Estimates, from a fitted model

Columns: ML-estimated formation enthalpy [eV/atom]; ML-estimated thermal conductivity [W/(m K)]
Ni51Zr14 [P6/m]: -0.45, 18.9
AlSi2: 0.03, 55
Na0.184Cu0.736Co2.07S4: -0.52, 4.18
Hf0.99Zr0.01C0.982: -1.1, 37.2
Ni2Ge [P63/mmc]: -0.30, 23.7
RbAuI4: -0.63, 0.438
Hg3N2: 0.44, 3.06
SC2: 0.34, 13.0
BaAu0.51Ge3.49: -0.43, 10.1
Te4Rh2I [C2/m]: -0.38, 5.2
FeNO4: -0.79, 4.16
Zn6Er2Ti4O17: -2.8, 1.98
V3Pd5: -0.19, 21.5
Sr6Ca3Mn4Sn3O23: -2.6, 1.68
Br3Tl: -0.58, 0.433
Zn2Ge: -0.04, 21.4
Tl(AgAl)2: -0.05, 48.4
Ba2HP: -1.0, 1.60
Sr3N2: -0.70, 2.41
Ti6Zn5: -0.21, 19.7
MnCo: -0.15, 56
CaFS: -2.9, 2.69
Sr2GdCoSe3O11: -2.1, 1.43
Na3Sc2Sb3S12: -1.0, 1.21
MgGa2F8: -3.2, 5.2
Co8.4Mo4.6: -0.04, 18.3
NH4Rh(SO4)2: -1.1, 2.09
Al4Co6P6O27: -2.5, 3.45
NaLu3H10: -0.53, 3.49
Y3V4Cd4I3O17: -2.4, 1.55
K3AlN2: -0.50, 2.44
Sr2NiSO6: -2.4, 2.59